Machine-learning estimates, not calculations

We ran ML-r2SCAN+rVV10 on lanthanum vanadate (010) on a MgAl2Se4(0001) substrate and found that its work of separation is 0.23 J/m².